Neural-network predictions for possibly hypothetical materials:

Task: estimate the ML-r2SCAN with hybrid band edges result for amorphous Nb0.9Sc0.1O2.4 on monolayer WS2 (remark: a learned potential made the glass; this method failed a lab check).
Answer: barrier height for electrons going from WS2 to Nb0.9Sc0.1O2.4 0.1 eV

Q: What does ML-r2SCAN with hybrid band edges give for the amorphous Zr0.7Al0.3O1.85/Ga2AsSb interface (remark: a learned potential made the glass; this method failed a lab check)?
A: The barrier height for electrons going from Ga2AsSb to Zr0.7Al0.3O1.85 is 2.2 eV.

Q: What does ML-r2SCAN with hybrid band edges give for amorphous AlErO3 on monolayer MoS2 (remark: a learned potential made the glass; this method failed a lab check; 4f levels left out)?
A: The barrier height for electrons going from MoS2 to AlErO3 is 3.1 eV.

Task: estimate the ML-r2SCAN with hybrid band edges result for the amorphous Nb2O5/Si interface (remark: a learned potential made the glass; this method failed a lab check).
Answer: barrier height for electrons going from Si to Nb2O5 0.2 eV

Task: estimate the ML-r2SCAN with hybrid band edges result for the amorphous Si0.8Tb0.2O1.9/GaN interface (remark: a learned potential made the glass; this method failed a lab check; 4f levels left out).
Answer: barrier height for electrons going from GaN to Si0.8Tb0.2O1.9 3.5 eV

Q: What does ML-r2SCAN with hybrid band edges give for amorphous Ga0.9B0.1O0.91N0.39 on monolayer WSe2 (remark: a learned potential made the glass; this method failed a lab check)?
A: The barrier height for electrons going from WSe2 to Ga0.9B0.1O0.91N0.39 is -0.4 eV.

Task: estimate the ML-r2SCAN with hybrid band edges result for the amorphous ScNbO4/4H-SiC interface (remark: a learned potential made the glass; this method failed a lab check).
Answer: barrier height for electrons going from 4H-SiC to ScNbO4 -0.1 eV

Q: What does ML-r2SCAN with hybrid band edges give for amorphous Y0.9Hf0.1O1.55 on monolayer MoS2 (remark: a learned potential made the glass; this method failed a lab check)?
A: The barrier height for electrons going from MoS2 to Y0.9Hf0.1O1.55 is 3.4 eV.

Q: What does ML-r2SCAN with hybrid band edges give for amorphous Si0.7Sc0.3O1.85 on GaAs (remark: a learned potential made the glass; this method failed a lab check)?
A: The barrier height for electrons going from GaAs to Si0.7Sc0.3O1.85 is 3.3 eV.

Task: estimate the ML-r2SCAN with hybrid band edges result for the amorphous Zr0.7Sr0.3O1.7/GaN interface (remark: a learned potential made the glass; this method failed a lab check).
Answer: barrier height for electrons going from GaN to Zr0.7Sr0.3O1.7 1.7 eV

Task: estimate the ML-r2SCAN with hybrid band edges result for the amorphous ZrxTi1−xO2 (x = 0.9)/WS2 monolayer interface (remark: a learned potential made the glass; this method failed a lab check).
Answer: barrier height for electrons going from WS2 to Zr0.9Ti0.1O2 1.2 eV

Task: estimate the ML-r2SCAN with hybrid band edges result for the amorphous Ga0.6La0.4O1.5/Ge interface (remark: a learned potential made the glass; this method failed a lab check).
Answer: barrier height for electrons going from Ge to Ga0.6La0.4O1.5 1.8 eV

Q: What does ML-r2SCAN with hybrid band edges give for the amorphous Si0.8Ge0.2O1.2/Si interface (remark: a learned potential made the glass; this method failed a lab check)?
A: The barrier height for electrons going from Si to Si0.8Ge0.2O1.2 is 2.6 eV.

Q: What does ML-r2SCAN with hybrid band edges give for the amorphous Hf0.7La0.3O1.85/MoSe2 monolayer interface (remark: a learned potential made the glass; this method failed a lab check)?
A: The barrier height for electrons going from MoSe2 to Hf0.7La0.3O1.85 is 2.6 eV.

Task: estimate the ML-r2SCAN with hybrid band edges result for the amorphous Ta0.8Hf0.2O2.4/3C-SiC interface (remark: a learned potential made the glass; this method failed a lab check).
Answer: barrier height for electrons going from 3C-SiC to Ta0.8Hf0.2O2.4 1.5 eV